Estimates, from a fitted model

# ML-estimated direct gap [eV]; ML-estimated nanoindentation hardness [GPa]
OAg₃Se₄: 1.1 1.3
WInN₃: 2.6 7.8
CrLaN₄Y: 1.8 9
GeTe₀.₄₄Se₀.₅₆: 0.8 1.5
Cu₀.₅₇Ag₀.₄₃In₅S₈: 1.7 2.7
cesium hexachlororuthenate(IV) (Cs₂RuCl₆): 1.5 1.1
(CH₃NH₃)₃Sb₂Cl₉: 4.3 0.78
(CLi3NLi3)3Sb2Cl9 (space group P63/mmc): 3.9 1.6
KSbAs₂Se₆: 1.6 0.9
Ca₀.₄Sr₀.₆Se: 4.4 2.0
Ge₀.₈₂Sn₀.₁₈S (space group Pnma): 1.5 1.3
Ag₃Ga₂RbTe₅: 1.3 1.5
Cs₂ZnRuC₆As₆: 2.6 3.7
W₀.₇₅Te₀.₂₅O₂: 1.5 6.2
Sn₀.₇₁In₀.₂₉S: 1.4 0.9
GeS₀.₁₃O₀.₈₇: 2.7 3.0